- SiO2-P2O5-K2O glass (24.1 mol% P2O5 and 21.9 mol% K2O, balance SiO2): ML-r²SCAN+rVV10 (remark: a learned potential made the glass) density 2.4 g/cm³
- Al2O3-TeO2-SiO2-Nb2O5 glass (34.8 mol% TeO2, 20.3 mol% SiO2 and 7.2 mol% Nb2O5, balance Al2O3): ML-r²SCAN+rVV10 (remark: a learned potential made the glass) density 3.9 g/cm³
- Ge38S15Ta47 glass: ML-r²SCAN+rVV10 (remark: a learned potential made the glass) density 11.1 g/cm³
- Hf0.45La0.32Al0.19Ta0.04OxNy glass (N/(N+O) = 0.22): ML-r²SCAN+rVV10 (remark: a learned potential made the glass) density 7.4 g/cm³
- PbO-SiO2-Al2O3 glass (36.9 mol% SiO2 and 19 mol% Al2O3, balance PbO): ML-r²SCAN+rVV10 (remark: a learned potential made the glass) density 5.1 g/cm³
- Ta2O5-Al2O3-Na2O glass (32 mol% Al2O3 and 6 mol% Na2O, balance Ta2O5): ML-r²SCAN+rVV10 (remark: a learned potential made the glass) density 6.3 g/cm³
- SnO2-MgO-ZnO glass (22 mol% MgO and 13 mol% ZnO, balance SnO2): ML-r²SCAN+rVV10 (remark: a learned potential made the glass) density 6.0 g/cm³
- Si0.68Mg0.32OxNy glass (N/(N+O) = 0.49): ML-r²SCAN+rVV10 (remark: a learned potential made the glass) density 2.9 g/cm³
- amorphous Ga35Se65: ML-r²SCAN+rVV10 (remark: a learned potential made the glass) density 4.7 g/cm³
- glassy B13Co51Fe36: ML-DFT-r2SCAN (remark: a learned potential made the glass) density 8.1 g/cm³
- HfO2-ZrO2-SiO2-Al2O3 glass (28.4 mol% ZrO2, 22.1 mol% SiO2 and 5.3 mol% Al2O3, balance HfO2): ML-r²SCAN+rVV10 (remark: a learned potential made the glass) density 6.3 g/cm³
- Ga16Ge2Se82 glass: ML-r²SCAN+rVV10 (remark: a learned potential made the glass) density 4.4 g/cm³